Approximate values from a learned model (not calculations)

Calculations on P42/mnm MoO2(100) on Pnnm FeP2(001) with ML-r2SCAN+rVV10 with HSE06 band edges (remark: this method failed a lab check) yield an electron barrier of 0.7 eV.
Calculations on Ca2ZnAsP (C2/m) with ML-r2SCAN+rVV10 yield a bulk modulus of 56 GPa.
Calculations on the neutral Hf vacancy (VHf) in ZrHf2N (Cmmm) (Hf-rich) with ML-r²SCAN yield a defect formation energy of 4.0 eV.
With ML-r2SCAN+rVV10, we obtain for K5Na13Ba9O18 (P31m) an estimated band gap of 2.7 eV.
With ML-r2SCAN+rVV10 with HSE06 band edges, we obtain for a native Se interstitial (Se_i) in WSeS (P3m1) (in the growth that favours it most) (remark: further charges may be stable) a formation energy with Fermi level in mid gap of 4.0 eV.
With ML-r²SCAN, we obtain for TbThNi2 (Amm2) an energy of formation of -0.4 eV per atom.
With ML-r2SCAN+rVV10, we obtain for AlAsSeS3 (P1) a hole mass of 1.2 m_e.
Calculations on the (001) face of ZnPtO3 (P21/c) with ML-r²SCAN yield an ionization potential of 5.9 eV.
Calculations on Ta6Nb4O7 (I4/mmm) with ML-HSE yield an estimated band gap of 0.0 eV.
Calculations on Ba replacing Rb (BaRb) in K2RbAg3As2 (P21) (in the growth that favours it most) with ML-r2SCAN+rVV10 with HSE06 band edges (remark: further charges may be stable) yield a formation energy with Fermi level in mid gap of 0.5 eV.
With ML-r2SCAN+rVV10, we obtain for the Ta-terminated ε-Fe2N-structured Ta2N (0001)–Pt3Sn (111) interface (remark: this method failed a lab check) a work of separation of 5.1 J/m².
With ML-r2SCAN+rVV10, we obtain for Fm-3m LiCl(100) on P-4m2 Si3Ge(110) [diamond structure (100)] (remark: this method failed a lab check) a work of separation of 0.3 J/m².